Neural-network predictions for known or invented materials (not calculations).

compound; symmetry; theory; result
hexagonal TmRu₃B₂; P6/mmm; ML-r2SCAN; interband imaginary permittivity ε″ at 1 eV 46.4
orthorhombic ReCrB₂; Amm2; ML-r2SCAN; interband imaginary permittivity ε″ at 1.5 eV 36.1